Machine-learning estimates, not calculations

compound	space group	system	method	remark	result
4H-SiC	-	Se on Si's site next to interstitial C	ML-HSE06	shallow levels aren't counted	(0/-1) level measured from the valence band maximum 3.03 eV
crystalline InGaZnO4, with Ga and Zn ordered in rows	-	nearest-neighbour pair of the Re_Ga substitutional defect and the As-on-O substitution	ML-estimated HSE06	shallow levels aren't counted	+1/0 level relative to the VBM 2.64 eV
θ-Al2O3	C2/m	Ga on Al's site next to interstitial Cu	ML-predicted HSE06	-	binding energy (positive if they attract) (between neutral defects) 0.32 eV
litharge-type SnO	-	As atom at an interstitial site in the +3 charge state	ML-r2SCAN	-	kinetic barrier to long-range diffusion 0.98 eV
monoclinic ZrO2	P21/c	K on Zr's site next to W on Zr's site	surrogate HSE06	-	charge-conserving binding energy for K_Zr(-3) + W_Zr(+1) → K_Zr–W_Zr(-2) 0.94 eV
CdTe	F-43m	substitutional Ti on the Cd sublattice diffusing with a Cd vacancy in charge state -1, zinc-blende	surrogate r2SCAN	-	migration energy 1.48 eV
zinc-blende InP	F-43m	La on In's site next to W on In's site	estimated HSE06	-	binding energy (positive if they attract) (La_In(0) + W_In(0) → La_In–W_In(0)) 0.17 eV
bixbyite In2O3	-	vacancy on the O site paired with a Cr interstitial	surrogate HSE06	-	association energy for v_O(+1) + Cr_i(0) + e⁻ → v_O–Cr_i(0) 0.94 eV